Estimates for ideal, clean interfaces

| formula | functional | remark | work of separation [J/m²] |
|---|---|---|---|
| cubic YH2(110) with a cubic YB12(111) overlayer | surrogate r2SCAN+rVV10 | - | 2.65 |
| monoclinic AlGa3N4(010) [wurtzite (11-20)] with a TaN(10-10) (P-6m2) overlayer | surrogate r2SCAN+rVV10 | this method failed a lab check: work of separation | 1.14 |